Note: every value here is a machine-learned estimate of the named method's result; none was calculated or measured. Some random noise has been added.

The estimated DFT-r2SCAN functional places the best-site segregation energy (interface minus semiconductor interior) for a substitutional Te atom at the Si(111) face beneath a layer of Y3Ge5 (AlB2 type with ordered vacancies) (remark: an idealized interface) at -1.2 eV.
Method: estimated DFT-r2SCAN; property: segregation energy (negative when the best interface site is more stable than a site inside the semiconductor); structure: one Sn atom in place of a host Ge atom where TiSi meets Ge(111) (remark: an idealized interface); value: -0.25 eV.
Checked the estimated DFT-r2SCAN segregation energy per dopant atom for Ga occupying one Si site at the interface that Si(111) forms with ErS (relaxed from COD 1527342) (remark: an idealized interface) and got -0.4 eV.
For reference, the estimated DFT-r2SCAN segregation energy per dopant atom for an interstitial Ta atom in the interfacial region of Pt2Si/Si(110) (remark: an idealized interface) is -2.1 eV.
For one Li atom in an interstitial position at the interface of Si(100) with an overlayer of CaGe (remark: an idealized interface), estimated DFT-r2SCAN gives the segregation energy (best interface site versus semiconductor bulk, negative values favour pile-up) as -0.2 eV.
Our estimated DFT-r2SCAN estimate of the segregation energy (negative when the best interface site is more stable than a site inside the semiconductor) for a single Pt interstitial in the interfacial region of PtGa2 (fluorite type)/Si(111) (remark: an idealized interface) is about -1.46 eV.
The interface segregation energy that estimated DFT-r2SCAN assigns to Al at a site normally held by Si at the plane of contact between Be and Si(110) (remark: an idealized interface) is about -1.29 eV.
Note that the estimated DFT-r2SCAN segregation energy (negative when the best interface site is more stable than a site inside the semiconductor) for Zn on a host lattice site at the NiSi2/SiGe(100) interface (remark: an idealized interface) is -1.0 eV.
As for a single Mn interstitial located at the Si(100)/Cd boundary (remark: an idealized interface), the bulk-to-interface transfer energy (dopant energy at the best interface site minus that in the semiconductor) with estimated DFT-r2SCAN comes out at -0.8 eV.
This section concerns a single N atom replacing Si placed at the HfSn (relaxed from COD 2310242)-on-Si(100) interface (remark: an idealized interface), whose solute segregation energy (energy with the dopant at its preferred interface site less that with it in the semiconductor) in estimated DFT-r2SCAN is -2.8 eV.
Note on the Ru_i defect at the plane of contact between ScGe (CrB type) and Si(100) (remark: an idealized interface): dopant segregation energy (positive if the dopant prefers the semiconductor interior to every interface site) with estimated DFT-r2SCAN is -2.34 eV.
In estimated DFT-r2SCAN, the minimum segregation energy (interface minus semiconductor interior, at the most favourable site) associated with Te on a host lattice site sitting between the Mg film and the Si(100) surface (remark: an idealized interface) is -2.30 eV.
System: substitutional C in the interfacial region of NbGe2/Si(100) (remark: an idealized interface); functional: estimated DFT-r2SCAN; segregation energy (best interface site versus semiconductor bulk, negative values favour pile-up): about -0.84 eV.
For the O interstitial sitting between the Yb (fcc) film and the Si(100) surface (remark: an idealized interface), we find the estimated DFT-r2SCAN segregation energy per dopant atom to be about -1.8 eV.
System: HfSi (FeB type) on SiGe(110) with Sn occupying one Si site at the interface (remark: an idealized interface); functional: estimated DFT-r2SCAN; dopant segregation energy (best interface site relative to the semiconductor interior, negative if the interface is preferred): -0.8 eV.
Next is an interface between Y2C and Si(100) containing the Cl_i defect (remark: an idealized interface), where estimated DFT-r2SCAN puts the segregation energy at about -6.99 eV.
The estimated DFT-r2SCAN interfacial segregation energy for Ga on the Si sublattice at the ScNiGa2/Si(100) interface (remark: an idealized interface) is about -1.60 eV.
